Task: estimate the ML-HSE result for orthorhombic Ca₁₀Fe₅Bi₆O₃₁ (space group Pmc2₁, no. 26).
Answer: estimated band gap 0.27 eV

Task: estimate the ML-r²SCAN result for triclinic Na₂Zr₃NpMn₄S₂N₈ (space group P1, no. 1).
Answer: ε∞ (r2SCAN) 9.1

Task: estimate the ML-r²SCAN+rVV10 with HSE06 band edges result for PbCdTe₂(001) [P-4m2] [zincblende (100)] contacted by 3C-Ag(100) (remark: this method failed a lab check).
Answer: Schottky barrier Φn 0.06 eV

Q: What does ML-HSE give for monoclinic GdAgGe₂₈Te₆Se₂₄ (space group Pm, no. 6)?
A: The electronic dielectric constant is 14.5.

Task: estimate the ML-r²SCAN+D4 result for a neutral selenium vacancy defect in rhombohedral GeSe (space group R3m, no. 160) (Se-rich chemical potentials).
Answer: formation energy E_f 2.32 eV

Task: estimate the ML-r²SCAN result for the interface between crystalline NiN and amorphous ZrO₂ (remark: a learned potential made the glass).
Answer: unrelaxed W_sep 1.66 J/m^2

Q: What does ML-r²SCAN+rVV10 give for amorphous hafnium tantalum oxynitride (Ta/(Hf+Ta) = 0.21, N/(N+O) = 0.5) (remark: a learned potential made the glass)?
A: The volumetric mass density is 10.00 g cm⁻³.

Task: estimate the ML-r²SCAN+rVV10 result for triclinic Pt₂SnVSe₆ (space group P-1, no. 2).
Answer: estimated band gap 0.00 eV

Q: What does ML-r²SCAN give for amorphous Si₀.₈La₀.₁₄Sr₀.₀₆O₁.₈₇ (remark: a learned potential made the glass)?
A: The zero-frequency dielectric constant is 6.70.

Task: estimate the ML model of a dielectric-dependent hybrid + SOC result for the Ba₀.₅Sr₀.₅ZrO₃/SrSnO₃ heterojunction (substrate: Ba₀.₅Sr₀.₅HfO₃(001)) (remark: this method failed a lab check).
Answer: VBM of Ba₀.₅Sr₀.₅ZrO₃ relative to SrSnO₃ 0.12 eV

Task: estimate the ML-r²SCAN+rVV10 result for the (1-10) surface of Rb4ZnSi6PS4 (space group P-1).
Answer: ionisation energy 3.36 eV

Q: What does ML-r²SCAN give for a neutral sodium vacancy defect in cubic NaCa₃GeSe₃ (space group I-43m, no. 217) (Na-rich chemical potentials)?
A: The formation energy E_f is 1.90 eV.

Task: estimate the ML-r²SCAN with HSE06 band edges result for Cr₃Ge/diamond(111) (remark: this method failed a lab check).
Answer: Schottky barrier Φn 3.90 eV

Task: estimate the ML model of the study of adsorption in HSE06 (starting from r²SCAN's structures) result for the (001) surface plane of monoclinic Li₂Ti₂VN₅ (space group P2₁, no. 4).
Answer: HSE06 adsorption energy of CO -0.90 eV

Task: estimate the ML-HSE06 + SOC result for the Zn₀.₂₅Cd₀.₇₅Se/AlAs₀.₄₃₇₅P₀.₃₁₂₅Sb₀.₂₅ heterojunction (substrate: Zn₀.₆₂₅Cd₀.₃₇₅Se(001)) (remark: this method failed a lab check).
Answer: VBM of Zn₀.₂₅Cd₀.₇₅Se relative to AlAs₀.₄₃₇₅P₀.₃₁₂₅Sb₀.₂₅ -0.67 eV

Q: What does ML-r²SCAN give for amorphous SiO₂/HfO₂ with a mixed-oxide dipole layer (50% Ge, 50% Zr) (remark: a learned potential made the glass; this method failed a lab check; the HfO2 is largely crystalline)?
A: The shift in threshold voltage is -0.083 V.